# Predictions of a model fitted to DFT (not first-principles results)

Ti₂Nb₄Ru₃I₂Cl₄ in No. 12 by ML-r2SCAN+D4 => estimated E_gap 0.00 eV